Rough figures, taken from calculations and perturbed at random

[approximate HSE06] 4H-SiC, C in place of one Si atom beside B replacing a Si atom: binding energy of the 0 complex = 0.23 eV
[approximate HSE06] diamond (C), N on C's site next to Si on C's site: fixed-charge binding energy for N_C(-1) + Si_C(0) → N_C–Si_C(-1) = 1.49 eV
[approximate HSE06] monoclinic HfO2, Ti on Hf's site next to a vacancy of O: equilibrium binding energy at the host's own trapped hole's level = 0.46 eV
[approximate HSE06] alpha-quartz SiO2 in P3221, nearest-neighbor pair of carbon substituting for oxygen and substitutional aluminum on the silicon sublattice (remark: Al_Si–C_O(0) has rearranged away from the named sites): complex binding energy for total charge 0 = 2 eV
[approximate HSE06] rhombohedral LaAlO3, Si-on-Al substitution next to the V_La defect (remark: the host may rearrange around Si_Al–v_La(+2); a lower state of Si_Al–v_La(+2) may be missing): Fermi-level-dependent binding energy at the valence band's top = 0.24 eV
[approximate HSE06] β-Ga2O3, substitutional Hf on the Ga site directly beside the Cl-on-O substitution: binding energy at E_F = the host's own trapped hole's level = -0.99 eV
[approximate HSE06] zinc-blende GaP in F-43m, Si_Ga-Te_P complex: pair binding energy for a Fermi level at mid-gap = -0.22 eV
[approximate HSE06] bulk 2H-MoS2, C_S-H_i pair: binding energy (Fermi level at the valence band's top) = 2.13 eV